Estimated by a model fitted to DFT

- B4 ZnO, hafnium–gallium defect pair ($\mathrm{Hf_{Zn}}$–$\mathrm{Ga_{Zn}}$): surrogate HSE06 hybrid DFT E$_{bind}$ (p-type limit, E$_F$ = E$_v$, positive means attraction) -0.87 eV
- YF$_3$ (Pnma, No. 62), arsenic interstitial migration, orthorhombic, q=+3: ML-HSE06 hybrid DFT migration barrier 1.65 eV
- rutile GeO$_2$ (P4$_2$/mnm, No. 136), boron–silver defect pair ($\mathrm{B_{Ge}}$–$\mathrm{Ag_{Ge}}$): ML-HSE06 hybrid DFT (remark: shallow levels aren't counted) (3−/4−) charge transition level above the VBM 2.62 eV
- zinc-blende InP (F-43m), N on P's site next to Ti on In's site: estimated HSE06 hybrid DFT E$_{bind}$ ($\mathrm{N_{P}}$ (q = 0) + $\mathrm{Ti_{In}}$ (q = 0) ⇌ ($\mathrm{N_{P}}$-$\mathrm{Ti_{In}}$) (q = 0), positive means attraction) 0.13 eV
- wurtzite AlN (P6$_3$mc, No. 186), vacancy–iron defect pair ($\mathrm{V_{Al}}$–$\mathrm{Fe_{Al}}$): ML-predicted HSE06 hybrid DFT (remark: shallow levels aren't counted) (−/2−) charge transition level above the VBM 2.38 eV
- beta-Si3N4 (P63/m), In on Si's site next to a vacancy of N: estimated HSE06 hybrid DFT E$_{bind}$ ($\mathrm{In_{Si}}$ (q = -1) + $\mathrm{V_{N}}$ (q = 0) ⇌ ($\mathrm{In_{Si}}$-$\mathrm{V_{N}}$) (q = -1), positive means attraction) 1.77 eV
- c-BN, phosphorus–aluminum defect pair ($\mathrm{P_{B}}$–$\mathrm{Al_{B}}$): ML-HSE06 hybrid DFT E$_{bind}$ (p-type limit, E$_F$ = E$_v$, positive means attraction) -0.03 eV
- TaN (P$\bar{6}$m2, No. 187), vacancy-assisted diffusion of substitutional carbon on tantalum sites, WC-type: ML-estimated r2SCAN meta-GGA migration barrier 3.23 eV
- 2H-MoS$_2$ (P6$_3$/mmc, No. 194), rhenium–magnesium defect pair ($\mathrm{Re_{Mo}}$–$\mathrm{Mg_{Mo}}$): surrogate HSE06 hybrid DFT E$_{bind}$ ($\mathrm{Mg_{Mo}}$ (q = -1) + $\mathrm{Re_{Mo}}$ (q = +1) ⇌ ($\mathrm{Mg_{Mo}}$-$\mathrm{Re_{Mo}}$) (q = 0), positive means attraction) 0.64 eV
- θ-Al2O3 (C2/m), C on O's site next to F on O's site: estimated HSE06 hybrid DFT E$_{bind}$ (n-type limit, E$_F$ = E$_c$, positive means attraction) 1.04 eV
- c-Si, interstitial vanadium next to tellurium on a lattice site: ML-predicted HSE06 hybrid DFT E$_{bind}$ ($\mathrm{Te_{Si}}$ (q = 0) + $\mathrm{vanadium_{i}}$ (q = 0) ⇌ ($\mathrm{Te_{Si}}$-$\mathrm{vanadium_{i}}$) (q = 0), positive means attraction) 0.98 eV
- anatase (TiO$_2$), nitrogen–chromium defect pair ($\mathrm{N_{i}}$–$\mathrm{Cr_{i}}$): ML-HSE06 hybrid DFT (remark: shallow levels aren't counted) (6+/5+) charge transition level above the VBM 1.17 eV
- wurtzite GaN, zirconium–zinc defect pair ($\mathrm{Zr_{Ga}}$–$\mathrm{Zn_{Ga}}$): ML-HSE06 hybrid DFT E$_{bind}$ (E$_F$ = E$_v$ + E$_g$/2, positive means attraction) 0.57 eV
- ceria (CeO$_2$), vacancy–iodine defect pair ($\mathrm{V_{O}}$–$\mathrm{I_{O}}$): estimated HSE06 hybrid DFT (remark: shallow levels aren't counted) (3+/+) charge transition level above the VBM 2.84 eV
- 3C-SiC (F-43m), Ba on Si's site next to Be on Si's site: estimated HSE06 hybrid DFT E$_{bind}$ (p-type limit, E$_F$ = E$_v$, positive means attraction) 1.83 eV
- GaSb (F-43m), Lu migration by the interstitial mechanism, zinc-blende, charge +1: surrogate HSE06 hybrid DFT migration barrier 1.38 eV
- hexagonal La$_2$O$_3$, manganese–yttrium defect pair ($\mathrm{Mn_{i}}$–$\mathrm{Y_{La}}$): ML-HSE06 hybrid DFT E$_{bind}$ (neutral pair from neutral constituents, positive means attraction) 0.25 eV
- WSe$_2$ (P6$_3$/mmc, No. 194), niobium interstitial migration, bulk 2H, q=+2: ML-estimated r2SCAN meta-GGA migration barrier 1.57 eV
- HfO2 (Pca21), Si on Hf's site next to interstitial F: estimated HSE06 hybrid DFT E$_{bind}$ ($\mathrm{Si_{Hf}}$ (q = +1) + $\mathrm{F_{i}}$ (q = +1) ⇌ ($\mathrm{Si_{Hf}}$-$\mathrm{F_{i}}$) (q = +2), positive means attraction) 0.56 eV
- bixbyite Sc$_2$O$_3$, lithium–zirconium defect pair ($\mathrm{Li_{i}}$–$\mathrm{Zr_{Sc}}$): estimated HSE06 hybrid DFT (remark: shallow levels aren't counted) (2+/0) charge transition level above the VBM 4.79 eV
- zinc-blende SiGe, tungsten–antimony defect pair ($\mathrm{W_{Si}}$–$\mathrm{Sb_{Si}}$), an ordered alloy: ML-estimated HSE06 hybrid DFT (remark: shallow levels aren't counted) (0/−) charge transition level above the VBM 1.07 eV
- Ge (Fd$\bar{3}$m, No. 227), chromium interstitial migration, diamond-cubic, q=+2: surrogate r2SCAN meta-GGA migration barrier 0.58 eV
- cubic Y$_2$O$_3$, fluorine–magnesium defect pair ($\mathrm{F_{i}}$–$\mathrm{Mg_{Y}}$): ML-HSE06 hybrid DFT E$_{bind}$ ($\mathrm{Mg_{Y}}$ (q = 0) + $\mathrm{F_{i}}$ (q = 0) ⇌ ($\mathrm{Mg_{Y}}$-$\mathrm{F_{i}}$) (q = 0), positive means attraction) 1.1 eV
- bixbyite In$_2$O$_3$ (Ia$\bar{3}$, No. 206), oxygen–carbon defect pair ($\mathrm{O_{i}}$–$\mathrm{C_{i}}$): ML-HSE06 hybrid DFT (remark: shallow levels aren't counted) (2+/0) charge transition level below the CBM 0.19 eV